Ba2PtCu3Ge4 (P4/mmm) | ML-r2SCAN meta-GGA | highest plasma frequency 5.56 eV
AgHg2AlS4 (I-42m), Pm_Hg | ML-r2SCAN+rVV10 with HSE06 band edges (remark: further charges may be stable; 4f levels left out) | transition level below conduction band (+1/0) 0.00 eV
Y5AlGe4 (I4/mmm) | ML-r2SCAN+rVV10 | resistivity times mean free path along worst axis 65 ×10⁻¹⁶ Ω m²
CaYAgTe2S (Cmcm) | ML-r2SCAN and r2SCAN+rVV10 | birefringence 0.107
Nb2IrC2 (Pnnm) | ML-r2SCAN meta-GGA | permittivity at 633 nm (ε1) 4.5
amorphous Ta66Y27Hf7 oxide | ML-r2SCAN with HSE06's shift (remark: a learned potential made the glass; this method failed a lab check) | refractive index at 633 nm 2.079
Sr2Zn3P (Pmm2) | ML-r2SCAN meta-GGA | interband ε2 (3 eV) 7.24
ZrTiCSn (P-3m1) | ML-r2SCAN meta-GGA | mean sound speed 4.03 km/s
Zn2GaBS4 (I-4) | ML-r2SCAN meta-GGA | birefringence 0.022
U2NiPt2 (P6_3/mmc) | ML-r2SCAN meta-GGA | reflectance (550 nm) 55.6 %
ScFe3 (I4/mmm) | ML-r2SCAN meta-GGA | resistivity times mean free path along best axis 12.7 ×10⁻¹⁶ Ω m²
TaSe3(10-1) (P2_1/m)/Ta2C(10-10) (P-3m1) | ML-r2SCAN+rVV10 | contact potential 1.11 eV
VPdRhPt (Pmmm) | ML-r2SCAN meta-GGA | plasmonic quality −ε1/ε2 at 633 nm 0.16
CaMoRuP2 (I-4m2) | ML-r2SCAN meta-GGA | Debye temperature 394 K
Mg8PdIn2 (Immm) | ML-r2SCAN meta-GGA | elastic constant (C13) 32 GPa
Sc5Zn3Ag3F24 (P2_1) | ML-r2SCAN meta-GGA | strongest infrared line's intensity 1393 km/mol